{"formula": "film of Pd (111) on C-terminated Ti₃AlC (001)", "xc": "ML-r2SCAN+rVV10", "remark": "this method failed a lab check", "work of separation W_sep [J/m2]": 4.4}
{"formula": "ruthenarsenite (RuAs)", "case": "(2 1 0) surface plane", "xc": "an ML model of the study of adsorption in HSE06 (starting from r2SCAN+rVV10's structures)", "hydrogen adsorption energy calculated with the HSE06 hybrid functional [eV]": -0.5}
{"formula": "Cd₂SeTe (001) contacted by Sc₃RuC₄", "xc": "ML-r2SCAN", "interfacial energy per unit area (γ_int) [J/m2]": -0.8}
{"formula": "La1 O4 Rb2 Y1", "sg": "Fmm2, No. 42", "xc": "ML-r2SCANh", "εs": 16}
{"formula": "Li4 O8 S1 W1", "sg": "R-3, No. 148", "case": "migration of the tungsten vacancy, ion charge: 2, path: the easiest", "xc": "ML-r2SCAN on a learned potential's paths", "diffusion barrier [eV]": 2.4}
{"formula": "ZrNi4Mo3O17", "sg": "P-1", "case": "at 300 K", "xc": "ML-r2SCAN+U", "isotopically pure κph [W/mK]": 2.3}
{"formula": "AlₓGa₁₋ₓN (x = 0.125)/InₓAl₁₋ₓN (x = 0.125) interface, pseudomorphic on AlN(0001)", "xc": "ML-HSE06 + spin-orbit coupling", "remark": "this method failed a lab check", "valence band offset (Al₀.₁₂₅Ga₀.₈₇₅N relative to In₀.₁₂₅Al₀.₈₇₅N) [eV]": 0.4}
{"formula": "Ta-Cu glass (10 at.% Cu, balance Ta)", "xc": "ML-r2SCAN", "remark": "a learned potential made the glass", "density ρ [g/cc]": 15.6}
{"formula": "Fe1 O8 Rb1 Ti3", "sg": "Cm, No. 8", "xc": "ML-r2SCAN+U and HSE06", "ε_inf": 4.6}
{"formula": "Fm-3m Ca(110) on I41/a SrMoO4(001)", "xc": "ML-r2SCAN+rVV10 with HSE06 band edges", "remark": "this method failed a lab check", "n-type SBH [eV]": 0.4}
{"formula": "Sc₀.₄₆La₀.₃₂Si₀.₂₂O₁.₆₁ glass", "xc": "ML-HSE06", "remark": "a learned potential made the glass", "predicted electronic gap counting tail states [eV]": 5.4}
{"formula": "Ni₀.₅₂N₀.₂₇Al₀.₂₁ glass", "xc": "ML-r2SCAN", "remark": "a learned potential made the glass; the modulus is about 15% above a fully relaxed glass's", "E [GPa]": 138}
{"formula": "Ba1 Ca1 F6 La2 O2(10-116) surface", "sg": "R3m, No. 160", "xc": "ML-r2SCAN", "ionization potential [eV]": 5.5}
{"formula": "Ag1 Co1 Pt1 Sc1", "sg": "Pmmm, No. 47", "xc": "ML-r2SCAN", "bulk modulus [GPa]": 142}
{"formula": "NiGaBi", "sg": "I4mm", "xc": "ML-HSE06", "predicted VBM–CBM gap [eV]": 0.0}
{"formula": "Al2 Bi1 La5", "sg": "I4/mcm, No. 140", "xc": "ML-r2SCAN", "ωp [eV]": 1.8}
{"formula": "Au1 Cu1 La2 O2 S2", "sg": "P1, No. 1", "xc": "ML-r2SCAN+rVV10", "formation energy from the elements [eV atom⁻¹]": -2.3}
{"formula": "Mg1 Pt1 Sb1 Ti1", "sg": "F-43m, No. 216", "xc": "ML-r2SCAN", "predicted VBM–CBM gap [eV]": 0.0}
{"formula": "HfPd–a-ZrO₂ interface, with 7 interfacial O atoms per nm²", "xc": "ML-r2SCAN", "remark": "a learned potential made the glass", "work of separation W_sep without relaxation [J/m2]": 4.3}
{"formula": "two-layer NiHCl slab", "xc": "ML-r2SCAN+rVV10", "remark": "this method failed a lab check", "ideal work of separation [J/m2]": 0.25}
{"formula": "V3TcMo2Au9", "sg": "Cm", "xc": "ML-r2SCAN+rVV10", "bulk modulus [GPa]": 175}
{"formula": "Sr2 Ta2 Te7", "sg": "C2/m, No. 12", "xc": "ML-r2SCAN+rVV10", "hole effective mass [m0]": 0.8}
{"formula": "InAs (100) contacted by VSn₂", "xc": "ML-r2SCAN with HSE06 band edges", "remark": "this method failed a lab check", "n-type SBH [eV]": -0.3}
{"formula": "tetragonal In (110)/cubic Co₂FeGa (100) junction", "xc": "ML-r2SCAN+rVV10", "remark": "this method failed a lab check", "work of separation W_sep [J/m2]": 3.0}
{"formula": "Mg1 O2 Sr1", "sg": "R-3m, No. 166", "xc": "ML-HSEsol", "ε_inf": 3.3}
{"formula": "Y2Hf2Zr2Ga3", "sg": "Imm2", "case": "(010) surface", "xc": "ML-r2SCAN", "ΔE_H* (r2SCAN) [eV]": -0.9}
{"formula": "F6 In1 U1(1 1 0) surface", "sg": "Fm-3m, No. 225", "case": "from the bulk band edges", "xc": "ML-r2SCAN+U", "ionization potential [eV]": 6.8}
{"formula": "Au2 Ba1 Mn2", "sg": "P2₁/m, No. 11", "xc": "ML-PBEsol", "ρ(300 K) [μΩ·cm]": 84}
{"formula": "Cr1 O9 V3", "sg": "P6₃/mmc, No. 194", "xc": "ML-HSE06", "ε_inf": 3.8}
{"formula": "Zr₀.₈₆La₀.₁₄O₁.₉₃ glass", "xc": "ML-r2SCAN+rVV10", "remark": "a learned potential made the glass", "E [GPa]": 129}
{"formula": "hexagonal C (0001) contact to monoclinic La₂SiO₅ (010)", "xc": "ML-r2SCAN+rVV10 with HSE06 band edges", "remark": "this method failed a lab check", "n-type SBH [eV]": 4.0}
{"formula": "orthorhombic Cu₂GeTe₃ (121)/hexagonal HfB₂ (0001) junction, lattice match 2", "xc": "ML-r2SCAN+rVV10", "remark": "this method failed a lab check", "work of separation W_sep [J/m2]": 3.0}